Surrogate-model predictions

We ran ML-hybrid DFT (HSE06) on the complex formed by substitutional arsenic on the oxygen site and substitutional fluorine on the oxygen site in monoclinic HfO₂ (remark: shallow levels aren't counted) and found that its transition level above valence band (+3/+2) is 1.88 eV.